ML-r²SCAN gives the (132) facet of Mn9Ga2Co3Pt10 (#65) a work function of 4.70 eV.